Properties predicted by machine learning for real and hypothetical materials.

NaCoPtO$_{4}$ (space group No. 91)
functional: ML-DFT (r2SCAN)
B$_{0}$: 146 GPa

Ir/CdS(0001) metal-semiconductor junction
functional: ML-DFT (r2SCAN)
interfacial energy: 1.52 J m⁻²